Estimates for ideal, clean interfaces

At the surrogate r2SCAN+rVV10 level, hexagonal Hf(0001)/trigonal NiTe2(0001) shows a work of separation W_sep of 2.49 J/m^2.

According to surrogate r2SCAN+rVV10, Ta(110) on Si-ended Mo3Si(110) (A15 structure) (remark: this method has passed no lab check, and failed one on pairs that react) has a work of separation W_sep of 4.31 J/m^2.

According to surrogate r2SCAN+rVV10, the LaB6(111)–Ta(110) interface (remark: this method has passed no lab check, and failed one on pairs that react) has a work of separation W_sep of 3.81 J/m^2.

According to surrogate r2SCAN+rVV10, body-centered tetragonal In(101)/tetragonal Hf3Ge2(110) has a work of separation W_sep of 2.27 J/m^2.

According to surrogate r2SCAN+rVV10, CsCl-type LiTl(110)/hexagonal TaB2(10-11) has a work of separation W_sep of 1.72 J/m^2.

According to surrogate r2SCAN+rVV10, fcc Cu(111)/cubic ScNiBi(110) (remark: this method failed a lab check: work of separation) has a work of separation W_sep of 2.33 J/m^2.

At the surrogate r2SCAN+rVV10 level, I-42m V3S(100) on Fm-3m ErAs(100) shows a work of separation W_sep of 2.28 J/m^2.

At the surrogate r2SCAN+rVV10 level, C15 YRh2(100)/tetragonal MoSi2(110) shows a work of separation W_sep of 3.6 J/m^2.

At the surrogate r2SCAN+rVV10 level, orthorhombic RbO(011)/rhombohedral B6P(10-11) shows a work of separation W_sep of 0.56 J/m^2.

According to surrogate r2SCAN+rVV10, cubic LaNi2(111)/cubic TiW(100) [bcc (100)] has a work of separation W_sep of 2.84 J/m^2.

At the surrogate r2SCAN+rVV10 level, the AlPO4(10−12)–Ru(0001) interface (remark: this method failed a lab check: a work of adhesion's change between two substrates) shows a work of separation W_sep of 1.05 J/m^2.

According to surrogate r2SCAN+rVV10, cubic Ir(111)/cubic LaPb3(100) has a work of separation W_sep of 3.21 J/m^2.